Surrogate-model predictions

Calculations on Pm-3m ScPt(110) on P6222 NbSi2(10-10) with estimated r²SCAN+rVV10 yield a work of separation of 3.2 J/m2.
Calculations on cubic Xe(100) with a hexagonal Ti(0001) overlayer with estimated r²SCAN+rVV10 (remark: this method failed a lab check: work of separation) yield a work of separation of 0.2 J/m2.
Calculations on PbFCl-type CaHBr(001) with a tetragonal MnAl(201) overlayer with estimated r²SCAN+rVV10 (remark: this method failed a lab check: work of separation) yield a work of separation of 0.3 J/m2.
Calculations on rhombohedral NaRhO₂(0001) with a cubic PbTiO₃(110) overlayer with estimated r²SCAN+rVV10 yield a work of separation of 1 J/m2.
Calculations on rhombohedral CaPdF₆(011̄2) with an orthorhombic ScAlN₂(010) [wurtzite (10-10)] overlayer with estimated r²SCAN+rVV10 yield a work of separation of 2.5 J/m2.
With estimated r²SCAN+rVV10, we obtain for P4/mbm RbAlF4(111) on Cmc21 K2S3(010) a work of separation of 0.7 J/m2.
With estimated r²SCAN+rVV10, we obtain for palmierite-type Sr₃V₂O₈(0001) with an orthorhombic AlInN₂(010) [wurtzite (10-10)] overlayer a work of separation of 1.2 J/m2.
With estimated r²SCAN+rVV10, we obtain for Pm-3m CoGa(111) on I4/mmm Pr2O2Te(101) (remark: this method failed a lab check: work of separation) a work of separation of 1.7 J/m2.
With estimated r²SCAN+rVV10, we obtain for cubic BaSnO₃(110) with a hexagonal YCuO₂(112̄2) overlayer a work of separation of 1.9 J/m2.
Calculations on bcc Mo(110) with a hexagonal Pt₂Ge(101̄0) overlayer with estimated r²SCAN+rVV10 yield a work of separation of 4.6 J/m2.
With estimated r²SCAN+rVV10, we obtain for C40 NbGe₂(101̄0) with a cubic SrMg(110) overlayer a work of separation of 2 J/m2.
Calculations on P6422 TaSi2(10-10) on Pmn21 Ag3PS4(100) with estimated r²SCAN+rVV10 (remark: this method failed a lab check: work of separation) yield a work of separation of 1.7 J/m2.